Read every value below as a machine-learned estimate of what the stated method would give, not as a calculation or measurement. Some random noise has been added.

Question: For an interface holding a sheet density of 3.9e14 F atoms per cm² between Ni(111) and tetragonal zirconia-type ZrO2(001) (remark: this method failed a lab check: a work of adhesion's change between two substrates), what is the impurity-modified work of separation in ML-predicted r2SCAN+rVV10? Answer: about 1.8 J/m2.
Within ML-predicted HSE06, the neutral binding energy (referenced to the two isolated neutral defects, positive if pairing is favoured) for zinc-blende ZnS with one S atom in an interstitial position sitting right next to Se at a site normally held by S comes to -0.1 eV.
What does ML-predicted HSE06 give for the interstitial trapping energy (energy before capture minus energy after, neutral charge states throughout) of the W_i defect attached to a dopant-vacancy complex of composition B4V in germanium? 5.4 eV.
We consider one Ni atom in place of a host Si atom immediately neighbouring a single Si vacancy in SiGe, for which the ML-predicted HSE06 neutral-state binding energy is about 0.2 eV.
The table lists the ML-predicted r2SCAN segregation energy (energy change on moving the dopant from inside the semiconductor to its most stable interface site) for an extra Pd atom between lattice sites at the buried interface of Ni3Sb-covered Si(111) (remark: an idealized interface) as about -1.6 eV.
The relaxed work of separation (cost per unit area of detaching the film, with the impurity on the more favourable face) obtained with ML-predicted r2SCAN for the K(110)/rock salt-type TiN(110) stack with 2.6 F atoms per square nanometre between the layers (remark: not checked against measurements) is about 1.1 J/m².
